Machine-learning estimates, not calculations

estimated r2SCAN+rVV10 gives a Pnma gadolinium orthogallate (001)/C2/c tin niobate (100) stack a work of separation W_sep of 0.5 J/m^2.

estimated r2SCAN+rVV10 predicts that a Pm-3m CuAu3(110)/P4/mmm CuAu(101) stack has a work of separation W_sep of 2.4 J/m^2.

estimated r2SCAN+rVV10 predicts that a Fm-3m rhodium(111)/P4/nmm strontium hydride chloride (001) stack (remark: this method failed a lab check: work of separation) has a work of separation W_sep of 0.7 J/m^2.

estimated r2SCAN+rVV10 predicts that an I4_1/amd NbBO4(110)/Fd-3m germanium(100) stack has a work of separation W_sep of 0.8 J/m^2.

estimated r2SCAN+rVV10 gives a P4/mmm TiAlN2(001) [rock salt (100)]/R3m indium monoselenide (0001) stack (remark: this method failed a lab check: work of separation) a work of separation W_sep of 0.8 J/m^2.

estimated r2SCAN+rVV10 predicts that Li(110) on Al-ended Ti2AlN(0001) (211 MAX structure) (remark: this method has passed no lab check, and failed one on pairs that react) has a work of separation W_sep of 1.8 J/m^2.

estimated r2SCAN+rVV10 predicts that Fd-3m NdPt2(110) on Pnma CaSnO3(100) (remark: this method failed a lab check: work of separation) has a work of separation W_sep of 2.5 J/m^2.

estimated r2SCAN+rVV10 predicts that Fm-3m NiSi2(110) on R-3c Cr2O3(01-12) (remark: this method failed a lab check: work of separation) has a work of separation W_sep of 1.4 J/m^2.

estimated r2SCAN+rVV10 gives Pm-3m ScRh3(100) on P-3m1 AgScSe2(10-14) (remark: this method failed a lab check: work of separation) a work of separation W_sep of 2.5 J/m^2.

estimated r2SCAN+rVV10 gives a Fm-3m argon(100)/Fm-3m barium fluoride (111) stack a work of separation W_sep of 0.1 J/m^2.

estimated r2SCAN+rVV10 gives a P4/mbm Ta3B2(110)/P-3m1 MgAl2C2(0001) stack (remark: this method failed a lab check: work of separation) a work of separation W_sep of 3.1 J/m^2.

estimated r2SCAN+rVV10 gives a Cmcm CaTi2O4(001)/I4_1/amd yttrium disilicide (103) stack a work of separation W_sep of 1.7 J/m^2.